Values estimated by a neural network (not first-principles results):

La$_{26.8}$Al$_{13.2}$O$_{60}$ glass
functional: ML-r²SCAN+rVV10
remark: a learned potential made the glass
formation energy: -3.6 eV/atom

non-crystalline zirconium-titanium-boron (52 at.% Zr, 17 at.% Ti and 31 at.% B)
functional: ML-r2SCAN
remark: a learned potential made the glass
formation energy: -0.2 eV/atom

arsenic-antimony-selenium glass (32 at.% As, 19 at.% Sb and 49 at.% Se)
functional: ML-r²SCAN+rVV10
remark: a learned potential made the glass
formation energy: -0.1 eV/atom

amorphous Ge13Se63S24
functional: ML-r²SCAN+rVV10
remark: a learned potential made the glass
formation energy: 0.0 eV/atom

amorphous La42Co29Ti29 oxide
functional: ML-r²SCAN+rVV10
remark: a learned potential made the glass
formation energy: -3.2 eV/atom

amorphous Ge42Ga19Te27Se12
functional: ML-r²SCAN+rVV10
remark: a learned potential made the glass
formation energy: -0.1 eV/atom

amorphous Co87B7Si6
functional: ML-r2SCAN
remark: a learned potential made the glass
formation energy: 0.0 eV/atom

non-crystalline tungsten-calcium (81 at.% W and 19 at.% Ca)
functional: ML-r2SCAN
remark: a learned potential made the glass
formation energy: 0.6 eV/atom

amorphous Ga24Sb14Te62
functional: ML-r²SCAN+rVV10
remark: a learned potential made the glass
formation energy: -0.2 eV/atom

gallium-germanium-tellurium-selenium glass (20 at.% Ga, 20 at.% Ge, 7 at.% Te and 53 at.% Se)
functional: ML-r²SCAN+rVV10
remark: a learned potential made the glass
formation energy: -0.4 eV/atom

non-crystalline molybdenum-iron-boron (58 at.% Mo, 24 at.% Fe and 18 at.% B)
functional: ML-r2SCAN
remark: a learned potential made the glass
formation energy: 0.1 eV/atom

Al$_{28}$Si$_{13.2}$O$_{40}$N$_{18.8}$ glass
functional: ML-r²SCAN+rVV10
remark: a learned potential made the glass
formation energy: -2.5 eV/atom

Hf$_{11.7}$Al$_{8.4}$W$_7$Ga$_{6.4}$O$_{66.6}$ glass
functional: ML-r²SCAN+rVV10
remark: a learned potential made the glass
formation energy: -2.9 eV/atom

arsenic-selenium-sulfur glass (48 at.% As, 28 at.% Se and 24 at.% S)
functional: ML-r²SCAN+rVV10
remark: a learned potential made the glass
formation energy: 0.0 eV/atom

In$_{12.3}$Sn$_{10.8}$Si$_{8.6}$Zn$_{5.6}$O$_{62.8}$ glass
functional: ML-r²SCAN+rVV10
remark: a learned potential made the glass
formation energy: -2.0 eV/atom

Sn$_{16.7}$W$_{11.2}$Zn$_{2.4}$O$_{69.6}$ glass
functional: ML-r²SCAN+rVV10
remark: a learned potential made the glass
formation energy: -1.9 eV/atom

germanium-antimony-selenium-sulfur glass (14 at.% Ge, 24 at.% Sb, 11 at.% Se and 51 at.% S)
functional: ML-r²SCAN+rVV10
remark: a learned potential made the glass
formation energy: -0.2 eV/atom

amorphous Sb57Ga11Ge8Te24
functional: ML-r²SCAN+rVV10
remark: a learned potential made the glass
formation energy: 0.0 eV/atom

SiN:H glass (54 at.% Si, 39 at.% N and 7 at.% H, ρ = 2.403 g/cm³)
functional: ML-r²SCAN+rVV10
remark: a learned potential made the glass
formation energy: -0.6 eV/atom

Al$_{17}$Hf$_{11.3}$La$_{9.4}$O$_{62.3}$ glass
functional: ML-r²SCAN+rVV10
remark: a learned potential made the glass
formation energy: -3.5 eV/atom

La$_{22.3}$Al$_{19}$O$_{52.3}$N$_{6.5}$ glass
functional: ML-r²SCAN+rVV10
remark: a learned potential made the glass
formation energy: -3.3 eV/atom

Al$_{14.7}$Zr$_{9.9}$Nb$_{7.2}$Ta$_{2.4}$O$_{65.8}$ glass
functional: ML-r²SCAN+rVV10
remark: a learned potential made the glass
formation energy: -3.2 eV/atom

amorphous N77Bi12Si11 oxide
functional: ML-r²SCAN+rVV10
remark: a learned potential made the glass
formation energy: -1.3 eV/atom

Lu$_{27.8}$Al$_{10}$Hf$_{5.6}$O$_{34}$N$_{22.6}$ glass
functional: ML-r²SCAN+rVV10
remark: a learned potential made the glass
formation energy: -2.8 eV/atom

Bi$_{24.8}$B$_{15.2}$O$_{60}$ glass
functional: ML-r²SCAN+rVV10
remark: a learned potential made the glass
formation energy: -1.8 eV/atom

Al$_{22.7}$Si$_{11.4}$Ti$_{5.1}$O$_{48.7}$N$_{12.2}$ glass
functional: ML-r²SCAN+rVV10
remark: a learned potential made the glass
formation energy: -2.7 eV/atom

Hf$_{24.3}$La$_{5.6}$Sc$_{5.3}$O$_{64.9}$ glass
functional: ML-r²SCAN+rVV10
remark: a learned potential made the glass
formation energy: -3.8 eV/atom

amorphous Co67B20Hf9Fe4
functional: ML-r2SCAN
remark: a learned potential made the glass
formation energy: -0.1 eV/atom

amorphous Ga39Sb7S54
functional: ML-r²SCAN+rVV10
remark: a learned potential made the glass
formation energy: -0.6 eV/atom

Ta$_{20.1}$Hf$_{7.2}$Ba$_{4.1}$O$_{68.7}$ glass
functional: ML-r²SCAN+rVV10
remark: a learned potential made the glass
formation energy: -3.3 eV/atom

amorphous B67Si33 oxynitride with 8% N
functional: ML-r²SCAN+rVV10
remark: a learned potential made the glass
formation energy: -2.5 eV/atom

Si$_{19}$Hf$_{14.3}$O$_{66.7}$ glass
functional: ML-r²SCAN+rVV10
remark: a learned potential made the glass
formation energy: -3.2 eV/atom